Wherever a method is named below, the value is a machine-learned estimate of what it would give, not a calculation or measurement. Some random noise has been added.

The estimated r2SCAN result for the segregation energy of interstitial Hf at the interface that Si(001) forms with Y5Sn3 (relaxed from COD 1527516) (remark: an idealized interface) is -1.9 eV.
Estimated r²SCAN+rVV10 | the Cu(111)/Li2SiO3(100) interface with C at a dose of 5.4e14 cm^-2 (remark: this method failed a lab check: a work of adhesion's change between two substrates) | interfacial work of separation | about 0.40 J/m2
For the relaxed adhesion energy (work per area to split the interface, minimized over which surface keeps the impurity) of the Au(111)/W2C(111) junction incorporating Cl at 3.1 atoms per nm² (remark: not checked against measurements), estimated r2SCAN yields about 0.75 J/m2.
For a system consisting of the Pd(001)/baddeleyite-structured HfO2(-111) interface after the addition of S at 0.89 monolayer coverage (remark: not checked against measurements), the estimated r2SCAN impurity-modified work of separation is 0.2 J/m2.
Note that the estimated r²SCAN+rVV10 relaxed separation work (lower of the values for leaving the impurity on the film or on the substrate) for the Ru(0001)-on-BiOCl(001) interface carrying C at a coverage of 0.50 ML (remark: this method failed a lab check: a work of adhesion's change between two substrates) is 0.3 J/m2.
